Estimates from a network trained on simulations:

According to ML-r²SCAN+U, the Ca–V antisite pair in CaO₄V₂ (space group P2₁/c) (charge: 0) has an energy required to interchange two atoms on nearby lattice sites of 2.58 eV. At the ML-r2SCAN meta-GGA level, the Ba_N + N_Ba antisite pair in barium cyanamide (space group R3̄m) (charge: 0) shows an energy required to interchange two atoms on nearby lattice sites of 6.86 eV. At the ML-r2SCAN meta-GGA level, Al and Hf on each other's sites in Hf4Al3 (space group P6/mmm) (charge: 0) shows an energy required to interchange two atoms on nearby lattice sites of 2.80 eV. At the ML-r2SCAN meta-GGA level, the Tc_Pd + Pd_Tc antisite pair in Pd₂TcZr₃ (space group P4/mmm) (charge: 0) shows an energy required to interchange two atoms on nearby lattice sites of 0.43 eV. According to ML-r2SCAN meta-GGA, the Cu_In + In_Cu antisite pair in AlCuIn₂S₄ (space group I4̄) (charge: 0) has an energy required to interchange two atoms on nearby lattice sites of 0.85 eV. At the ML-r²SCAN+rVV10 level, the Se_Ti + Ti_Se antisite pair in titanium diselenide (space group R3m) (charge: 0) shows an energy required to interchange two atoms on nearby lattice sites of 5.14 eV. According to ML-r2SCAN meta-GGA, Rh and Y on each other's sites in YRh2Al9 (space group I41/amd) (charge: 0) has an energy required to interchange two atoms on nearby lattice sites of 2.85 eV. According to ML-r2SCAN meta-GGA, the Ti_C + C_Ti antisite pair in C₈Pt₂Ti₁₃ (space group P2/m) (charge: 0) has an energy required to interchange two atoms on nearby lattice sites of 6.24 eV. At the ML-r2SCAN meta-GGA level, the Ni_Zn + Zn_Ni antisite pair in NiO₈Zn₇ (space group Cm) (charge: 0) shows an energy required to interchange two atoms on nearby lattice sites of 0.15 eV. At the ML-r²SCAN+U level, Si and Zn on each other's sites in ZnMnSiO5 (space group P-1) (charge: 0) shows an energy required to interchange two atoms on nearby lattice sites of 2.58 eV. According to ML-r²SCAN+rVV10, the Bi_Ge + Ge_Bi antisite pair in Bi₂GeS₄ (space group R3̄m) (charge: 0) has an energy required to interchange two atoms on nearby lattice sites of -0.06 eV. According to ML-r²SCAN+U, the Cr_Cu + Cu_Cr antisite pair in Cr₂Cu₃O₆ (space group R3̄c) (charge: 0) has an energy required to interchange two atoms on nearby lattice sites of 2.09 eV. At the ML-r2SCAN meta-GGA level, the Cl_Cu + Cu_Cl antisite pair in ClCu₂PS₄ (space group Pmn2₁) (charge: 0) shows an energy required to interchange two atoms on nearby lattice sites of 2.63 eV. At the ML-r2SCAN meta-GGA level, Nb and Ir on each other's sites in IrNb6Ge6 (space group P6/mmm) (charge: 0) shows an energy required to interchange two atoms on nearby lattice sites of 1.29 eV. According to ML-r2SCAN meta-GGA, the Au_S + S_Au antisite pair in Au₃S (space group Pmmn) (charge: 0) has an energy required to interchange two atoms on nearby lattice sites of 1.05 eV. According to ML-r2SCAN meta-GGA, the Nb_Ta + Ta_Nb antisite pair in Li₄NbS₁₂Ta₃ (space group R3) (charge: 0) has an energy required to interchange two atoms on nearby lattice sites of -0.03 eV.